| Compound | Symmetry | System | Method | Frequency ω at which the normalized cumulative κ$_L$ reaches 50% [1/cm] |
|---|---|---|---|---|
| Na$_2$O$_{13}$Si$_6$ | C2/m | at 300 kelvin | ML-r2SCAN meta-GGA | 124 |
| BaO$_{16}$Ra$_3$Y$_8$ | P-1 | at 300 kelvin | ML-r2SCAN meta-GGA | 43 |
| BaC$_2$Ca$_2$F$_2$O$_6$ | Cmcm | at 300 kelvin | ML-r2SCAN meta-GGA | 55 |
| Ba$_4$Ga$_2$Se$_2$Te$_5$ | P4/mbm | at 300 kelvin | ML-r2SCAN+rVV10 | 29 |
| Ca2SbN3 | Cmc21 | at 300 K | ML-r2SCAN meta-GGA | 67 |
| RbPO3 | P-3 | at 300 K | ML-r2SCAN meta-GGA | 48 |
| Ca$_3$SSe$_2$Te$_2$Zn$_2$ | P2$_1$/c | at 300 kelvin | ML-r2SCAN+rVV10 | 38 |
| GaS$_6$Tb$_3$ | Cmc2$_1$ | at 300 kelvin | ML-r2SCAN meta-GGA | 37 |
| Li2ZnMo2O8 | R3 | at 300 K | ML-r2SCAN+U | 44 |
| Sr3CaSe3S | Cm | at 300 K | ML-r2SCAN+rVV10 | 56 |
| LiSmTe$_2$ | P-42$_1$m | at 300 kelvin | ML-r2SCAN+rVV10 | 33 |
| AlCsS$_2$ | C2/c | at 300 kelvin | ML-r2SCAN+rVV10 | 100 |